Estimated by a model fitted to DFT

Crystal & Theory & Remark & Work of separation [J/m²] \\
\hline
Pnma TiB(101) deposited on Pnma BiCuS2(001) & ML-predicted r2SCAN+rVV10 & this method failed a lab check: work of separation & 3.42 \\
Fm-3m YSb(100) deposited on Fd-3m NdMg2(111) & ML-predicted r2SCAN+rVV10 & - & 1.38 \\
Pm-3m CoAl(100) deposited on P63/mmc Co(10-11) & ML-predicted r2SCAN+rVV10 & - & 4.68 \\
Fm-3m PaN(111) on Pmn21 WTe2(001) & ML-predicted r2SCAN+rVV10 & - & 1.98 \\
P63/mcm Zr5Al3C(10-10) on I4/mmm WSi2(101) & ML-predicted r2SCAN+rVV10 & - & 3.3 \\
R-3m Ti5Al2C3(0001) deposited on I4/mcm Hf2Si(101) & ML-predicted r2SCAN+rVV10 & - & 3.69 \\
P4/mmm TiAlN2(110) [rock salt (100)] deposited on Pnma BiCuS2(001) & ML-predicted r2SCAN+rVV10 & this method failed a lab check: work of separation & 1.12 \\
P6/mmm TiB2(0001) on Cmcm ZrSi(111) & ML-predicted r2SCAN+rVV10 & - & 4.16 \\
I41/amd Sn(110) on Pm-3m LaPb3(110) & ML-predicted r2SCAN+rVV10 & - & 1.3 \\
Fm-3m Al(100) on Pnma Ru2Si(001) & ML-predicted r2SCAN+rVV10 & - & 3.59 \\
Fm-3m Cu(100) deposited on Cmcm AgCuS(010) & ML-predicted r2SCAN+rVV10 & this method failed a lab check: work of separation & 2.08 \\
Fm-3m Co2FeAl(110) deposited on P63/mmc YSF(10-10) & ML-predicted r2SCAN+rVV10 & this method failed a lab check: work of separation & 1.37 \\